All results below come from a machine-learned surrogate that estimates what the named method would give; none is a calculation or measurement. Some random noise has been added.

The ML-estimated HSE06 pair binding energy (energy of the isolated neutral defects minus that of the neutral pair) for a complex of the N_i defect and the Ca_Si substitutional defect at nearest-neighbour separation in silicon is 2.2 eV.
For the nearest-neighbour pair of a single Nb atom replacing Ge and Al at a site normally held by Si in SiGe (remark: all defects neutral), ML-estimated HSE06 gives the defect-pair binding energy as 0.97 eV.
System: an extra F atom between lattice sites adjacent to substitutional Pd in Si; functional: ML-estimated HSE06; defect-pair binding energy (all species neutral, positive for attraction): 1.53 eV.
The short answer is that the ML-estimated HSE06 complex binding energy (sum of the two neutral formation energies minus that of the neutral pair) for interstitial Na and the Au-on-Si substitution side by side in SiGe (F-43m) is 1.47 eV.
Using ML-estimated HSE06, we find that the total cluster binding energy for a vacancy decorated with one Zn and one B on adjacent substitutional sites in silicon (remark: all defects neutral) is 2.5 eV.
At the ML-estimated HSE06 level, the vacancy-dopant cluster binding energy (amount by which the neutral cluster lies below all its isolated neutral parts) for a complex of one vacancy and two Ge and two Al on adjoining lattice sites in Si is 3.9 eV.
Our ML-estimated HSE06 estimate of the binding energy (energy released when two neutral defects form a neutral pair) for germanium with the Ru_i defect sitting right next to interstitial Fe is 1.4 eV.
Result for the nearest-neighbour configuration of the H interstitial and Fe substituting for Si in SiGe, ordered as zinc blende (the real alloy is random) (remark: all defects neutral), ML-estimated HSE06 level, defect-pair binding energy: about 2.08 eV.
Applied to an interstitial Ag atom and a substitutional Sr atom side by side in Ge, ML-estimated HSE06 gives the neutral binding energy (referenced to the two isolated neutral defects, positive if pairing is favoured) as 2.09 eV.
Density functional theory with ML-estimated HSE06 puts the binding energy (cost of moving the two defects far apart, all species neutral) for Zr occupying one Ge site immediately neighbouring a single P atom replacing Si in SiGe (F-43m) at 1.5 eV.
We consider Al occupying one Si site immediately neighbouring Pd occupying one Ge site in SiGe, ordered as zinc blende (the real alloy is random) (remark: all defects neutral), for which the ML-estimated HSE06 binding energy is 0.51 eV.
